Neither calculated nor measured, every value below is a machine-learned model's estimate of what the named method would find. Some random noise has been added.

With the ML-predicted r2SCAN+rVV10 functional, the relaxed interfacial work of separation for Rh(001) deposited over C at an areal density of 4.8 nm^-2 on BaWO4(001) (scheelite structure) (remark: this method failed a lab check: a work of adhesion's change between two substrates) works out to 0.71 J/m².
Property: neutral-interstitial binding energy; system: a single Bi4V defect in silicon with an extra Na atom between lattice sites attached; ML-predicted HSE06 value: 0.6 eV.
Next is the TiAl(101)/CrB-type TaB(111) junction incorporating C at 11.7 atoms per nm² (remark: not checked against measurements), where ML-predicted r2SCAN puts the relaxed work of separation at 3.88 J/m2.
Note that the ML-predicted r2SCAN work of separation for C-ended tungsten carbide-type WC(0001) covered first with a sheet density of 6.8e14 Cl atoms per cm² and then with Au(001) (remark: not checked against measurements) is 0.6 J/m².
